These notes report only estimates from a machine-learned model of what the named methods would give, not calculations or measurements. Some random noise has been added.

Estimated r2SCAN+rVV10 relaxed work of separation (cost per unit area of detaching the film, with the impurity on the more favourable face) for a layer of Bi(0001) on a substrate of Mo-ended cubic perovskite-type SrMoO3(001) with an amount of O equivalent to 2.50 ML sandwiched between them (remark: this method has passed no lab check, and failed one on pairs that react): about 1.14 J/m2.
Note on Pb(001) on RhSi(110) (FeSi structure) with 9.2 atoms/nm² of Ti between them (remark: not checked against measurements): relaxed film-substrate work of separation with estimated r2SCAN is about 1.60 J/m².
Estimated r2SCAN+rVV10 relaxed work of adhesion for W(110) deposited over 6.5e14 atoms/cm² of Cl on CaZrO3(001) (orthorhombic perovskite structure) (remark: this method failed a lab check: a work of adhesion's change between two substrates): 0.3 J/m².
In the case of Sn(100) on scheelite-type HfGeO4(001) with 5.3e14 atoms/cm² of N where the two meet (remark: this method failed a lab check: a work of adhesion's change between two substrates), the relaxed work of separation from estimated r2SCAN+rVV10 is 0.4 J/m².
Modelling the Pt(111)/MgAl2O4(001) (spinel structure) boundary decorated with an amount of H equivalent to 1.33 ML (remark: this method failed a lab check: a work of adhesion's change between two substrates) with estimated r2SCAN+rVV10, one finds that the interfacial work of separation is about 0.6 J/m2.
For reference, the estimated r2SCAN+rVV10 work of separation (relaxed separated slabs minus the joined interface, per unit area, with the impurity on its preferred side) for Hf-ended SrHfO3(101) (orthorhombic perovskite structure) covered first with 3.0e14 atoms/cm² of C and then with W(110) (remark: this method failed a lab check: a work of adhesion's change between two substrates) is about 1.38 J/m².
